# Neural-network predictions for possibly hypothetical materials

ML-HSE06, on the structure from r2SCAN run on SrLaMnRuO6 [#2] finished: electronic part of the relative permittivity (εel) = 7.05
ML-hybrid DFT (HSE06) run on C2H2O4Pb [#19] finished: electronic part of the relative permittivity (εel) = 3.17